## YTa2Sn2MoC2 (I4/mmm), single Ta ↔ Sn site swap, charge: 0
ML-r2SCAN results
site-exchange energy for two neighboring atoms: 3.32 eV

## ordered Mg0.25Cd0.75Se (I-42m), single Cd ↔ Mg site swap, charge: 0
ML-r²SCAN+rVV10 results
site-exchange energy for two neighboring atoms: 0.03 eV

## Al2Si2O7 (C2/m)
ML-r2SCAN results
optical dielectric constant: 2.88

## β-Al0.5In0.25Ga1.25O3–β-(InxGa1−x)2O3 (x = 0.375) heterointerface grown on β-In0.25Ga1.75O3(010)
an ML model of a dielectric-dependent hybrid + SOC results
remark: this method failed a lab check
valence band offset (first layer relative to the second layer): -0.06 eV

## β-Al1.25In0.5Ga0.25O3–β-Al1.25In0.25Ga0.5O3 heterointerface grown on β-AlGaO3(−201)
an ML model of a dielectric-dependent hybrid + SOC results
remark: this method failed a lab check
conduction band offset (second layer relative to the first layer): 0.20 eV

## ScRh6In (P4/mmm)
ML-r2SCAN results
G: 85 GPa

## KAg2NbSe4 (Ama2)
ML-r²SCAN+rVV10 results
estimated band gap: 1.59 eV

## Ta3Sn/a-ZrO2 interface
ML-r2SCAN results
remark: a learned potential made the glass
W_sep (unrelaxed): 1.44 J/m2

## LaAu3Al3 (Pmmn)
ML-r2SCAN results
plasma frequency ωp: 4.22 eV

## AgMnS2 (R-3m)
ML-r2SCAN results
estimated band gap: 0.00 eV

## SrMg2Sc4AlInSe12 (P21/c), single Al ↔ In site swap, charge: 0
ML-r²SCAN+rVV10 results
site-exchange energy for two neighboring atoms: 0.16 eV

## Se0.62Si0.17As0.15Sb0.06 glass
ML-r²SCAN+D3 results
remark: a learned potential made the glass
formation energy per atom: -0.23 eV/atom

## ZrRhSi (Pnma), point defect V_Rh^×, Rh-rich
ML-r2SCAN results
formation enthalpy: 3.12 eV

## Sr2HfSnSi2O10 (P21/c)
ML-HSE06 results
optical dielectric constant: 3.11

## ordered Cs0.2Rb0.8H (Immm)
ML-r²SCAN+rVV10 results
hole mass: 1.01 m_0

## W3Zr on amorphous HfO2 with 2 O/nm² between them
ML-r2SCAN results
remark: a learned potential made the glass; this method failed a lab check
EWF: 3.83 eV

## barium trifluoromethanesulfonate (BaC2S2O6F6) (C2/c)
ML-r²SCAN+rVV10 results
ΔEf: -1.89 eV/atom

## MnHf6N3 (P21/m), (30-1) surface
ML-LDA results
workfunction: 4.18 eV

## Te0.67La0.28Ti0.05O1.86 glass
ML-r2SCAN results
remark: a learned potential made the glass
formation energy per atom: -2.06 eV/atom

## BaSbO2Cl (Cmcm), point defect Sn_Sb
ML-r²SCAN with HSE06 band edges results
remark: further charges may be stable
(-1/0) charge transition level above the VBM: 1.48 eV

## Ru4CuTi (P4/mcc), (001) surface
ML-r2SCAN results
surface energy σ: 2.36 J/m2

## Sr3DyRhO6 (R-3c)
ML-r2SCAN results
remark: 4f levels left out
estimated band gap: 2.65 eV

## Ta4CoSi (Cmme), single Si ↔ Ta site swap, charge: 0
ML-r2SCAN results
site-exchange energy for two neighboring atoms: 2.58 eV

## ScFe4Ge6 (Fmm2)
ML-r2SCAN results
remark: without LO-TO splitting
maximum zone-center phonon frequency (no LO-TO splitting): 345 cm-1